Au3Ta on amorphous Al2O3 | ML-DFT (r2SCAN) (remark: a learned potential made the glass) | work of separation with slabs frozen at the interface geometry: 0.76 J/m²